Output of a DFT surrogate

ML-DFT (r2SCAN) run on Al3Ga3B4Mo8 (space group Pmm2) finished: phonon free energy at 600 K = -73 meV/atom
ML-r2SCAN+rVV10 with HSE06 band edges run on Fm-3m CaTe (100)/P63/mmc WSe2 (0001) interface finished: barrier height for electrons going from WSe2 to CaTe = 1.00 eV
ML-r2SCAN+U and HSE06 run on NaZnF3 (space group Pnma) finished: refractive index = 1.453
ML-DFT (r2SCAN) run on CaPtAu (space group I4/mmm) finished: formation energy E_f calculated with spin–orbit coupling (SOC) = -0.75 eV per atom
ML-DFT (r2SCAN) run on TiBa4Pt (space group F-43m) finished: plasmonic quality factor −ε1/ε2 at 633 nm = 0.37
ML-DFT (r2SCAN) run on Ca2VSn6 (space group P-3m1) finished: lowest plasmon excitation energy = 13.3 eV
ML-r2SCAN+rVV10 run on Fm-3m TaN (100) with a P6/mmm MgB2 (0001) overlayer finished: contact potential difference = 2.88 eV
ML-DFT (r2SCAN) run on Zr4ReAu3 (space group P4/mmm) finished: DOS at EF = 0.79 per eV per atom
ML-r2SCAN with spin–orbit coupling run on BaTl4Cd10Se18 (space group C2/m) finished: magnitude of the valence-band spin splitting = 0.00 meV
ML-DFT (r2SCAN) run on Sr3MgO4 (space group Aem2) finished: predicted Eg (direct) = 3.59 eV
ML-DFT (r2SCAN) run on Sc2Cr12Si7 (space group P-6) finished: average elastic wave velocity vm = 4.45 km s⁻¹
ML-DFT (r2SCAN) run on LaNi3Sn2 (space group P-62m) finished: D(EF) = 0.62 per eV per atom
ML-r2SCAN+rVV10 run on Ca4As2O (space group Fd-3m) finished: phonon free energy at 100 K = 31.4 meV/atom
ML-r2SCAN+rVV10 with HSE06 band edges run on Pnnm Bi2O2S (021)/P42/mnm GeO2 (100) interface finished: barrier height for electrons going from GeO2 to Bi2O2S = 0.75 eV
ML-r2SCAN shifted to the HSE06 gap run on Ac3NbP2N8 (space group P-3m1) finished: refractive index along the c axis at 589 nm = 2.91
ML-r2SCAN+U run on Co3MnGa8O16 (space group P21) finished: zero-point energy (ZPE) = 68.8 meV/atom
ML-hybrid DFT (HSE06) run on Rb2HfO3 (space group P21/m) finished: predicted Eg (direct) = 4.97 eV
ML-DFT (r2SCAN) run on CaAlCo4Ge3 (space group P-4m2) finished: cohesive energy of the solid = 4.26 eV per atom
ML-r2SCAN+rVV10 shifted to the HSE06 gap run on Ca(NH3)2Cl2 (space group C2/m) finished: Abbe coefficient = 51.5
ML-DFT (r2SCAN) run on MgMnRu2 (space group P4/mmm) finished: imaginary part of the interband dielectric function at 2 eV = 24.8
ML-DFT (r2SCAN) run on Zr2NbPd5 (space group Pbam) finished: imaginary part of the interband dielectric function at 0.5 eV = 65
ML-r2SCAN+U shifted to the HSE06 gap run on TlSr2FeO5 (space group Cmc21) finished: refractive index along the c axis at 589 nm = 2.19
ML-DFT (r2SCAN) run on LaTiNbFe6Au2 (space group P4/nmm) finished: D(EF) = 0.71 per eV per atom
ML-r2SCAN with HSE06's shift run on amorphous Ge17Ti9.4La8.3O65.3 (remark: a learned potential made the glass; this method failed a lab check) finished: refractive index n at λ = 633 nm = 1.962